Rough figures, taken from calculations and perturbed at random

{"formula": "4H-SiC", "case": "Cl at a site normally held by C in the first coordination shell of P at a site normally held by C", "xc": "approximate HSE06", "+1/0 ionization level above the VBM [eV]": 3.02}
{"formula": "InGaZnO4", "sg": "P2/m", "case": "missing indium atom beside magnesium in place of one zinc atom, an ordered alloy", "xc": "approximate HSE06", "remark": "the host may rearrange around Mg_Zn–v_In(0); Mg_Zn–v_In can rearrange into a lower defect; the host may rearrange around v_In(0)", "binding energy for all-neutral constituents [eV]": -0.38}
{"formula": "rutile SnO2", "case": "Ta_Sn substitution next to substitutional zinc on the tin sublattice", "xc": "approximate HSE06", "binding energy (positive if they attract) (between neutral defects) [eV]": 2.67}
{"formula": "w-AlN", "case": "complex of one Zr atom in place of a host Al atom and Sc on the Al sublattice at nearest-neighbour separation", "xc": "approximate HSE06", "+1/0 ionization level above the VBM [eV]": 4.38}
{"formula": "MgO", "sg": "Fm-3m", "case": "nearest-neighbour pair of an empty Mg lattice site and Li on the Mg sublattice", "xc": "approximate HSE06", "remark": "the host may rearrange around Li_Mg–v_Mg(+1)", "energy gain upon Li_Mg(0) + v_Mg(+1) → Li_Mg–v_Mg(+1) [eV]": 1.32}
{"formula": "ferroelectric orthorhombic HfO2", "case": "vacant O site and Zr on the Hf sublattice on neighbouring sites", "xc": "approximate HSE06", "fixed-charge binding energy for Zr_Hf(0) + v_O(0) → Zr_Hf–v_O(0) [eV]": 0.17}
{"formula": "alpha-Al2O3", "sg": "R-3c", "case": "Si_Al-V_O complex", "xc": "approximate HSE06", "remark": "Si_Al–v_O can rearrange into a lower defect", "thermodynamic charge transition level (+1/-1) from the valence band [eV]": 6.73}
{"formula": "zinc-blende BAs", "case": "nearest-neighbour configuration of an empty B lattice site and one Si atom in place of a host As atom", "xc": "approximate HSE06", "charge-conserving binding energy for Si_As(-1) + v_B(0) + h⁺ → Si_As–v_B(0) [eV]": 1.22}
{"formula": "GeO2", "case": "interstitially diffusing Ga in charge state +3, α-quartz", "xc": "approximate HSE06", "energy barrier for diffusion (excluding formation) (along [0 0 1]) [eV]": 0.41}
{"formula": "h-BN", "sg": "P63/mmc", "case": "first-neighbour pair formed by the V_N defect and B on the N sublattice", "xc": "approximate HSE06", "remark": "B_N–v_N(-2) has rearranged away from the named sites; B_N–v_N(-3) has rearranged away from the named sites; B_N–v_N(-3) may not be converged; at or just beyond a band edge in HSE06", "transition level above valence band (-2/-3) [eV]": 5.35}
{"formula": "fluorite CaF2", "case": "first-neighbour pair formed by La substituting for Ca and the La_Ca substitutional defect", "xc": "approximate HSE06", "transition level above valence band (+1/0) [eV]": 8.48}
{"formula": "zinc-blende GaP", "sg": "F-43m", "case": "H interstitial directly beside the P vacancy", "xc": "approximate HSE06", "remark": "v_P–H_i(-2) can rearrange into a lower defect; v_P–H_i can rearrange into a lower defect", "-1/-2 level relative to the VBM [eV]": 1.61}
{"formula": "SiO2", "sg": "P3221", "case": "Ar interstitial in charge state 0, α-quartz", "xc": "approximate r2SCAN", "activation energy for migration (along [0 0 1]) [eV]": 0.74}
{"formula": "monoclinic ZrO2", "sg": "P21/c", "case": "Ti on Zr's site next to Y on Zr's site", "xc": "approximate HSE06", "stabilization energy of the pair in Ti_Zr(-1) + Y_Zr(-1) → Ti_Zr–Y_Zr(-2) [eV]": -0.48}
{"formula": "β-Ga2O3", "case": "Al substituting for Ga with substitutional Ti on the Ga site as its nearest neighbour", "xc": "approximate HSE06", "binding energy in the neutral charge state [eV]": 0.08}
{"formula": "bixbyite In2O3", "case": "substitutional Sn on the In site next to the F interstitial", "xc": "approximate HSE06", "remark": "Sn_In–F_i(+1) is lower with its parts further apart", "thermodynamic charge transition level (+1/0) from the valence band [eV]": 0.3}